Neural-network predictions for possibly hypothetical materials (not simulated directly):

When amorphous Ta–Si–Nb–O (14 at.% Ta, 8 at.% Si, 7.7 at.% Nb and 70.3 at.% O) is calculated with ML-r²SCAN+rVV10 (remark: a learned potential made the glass), the mass density is 5.19 g/cm3.

We ran ML-r²SCAN+rVV10 on amorphous Sc40Al30Hf30 oxide (remark: a learned potential made the glass) and found that its mass density is 5.65 g/cm3.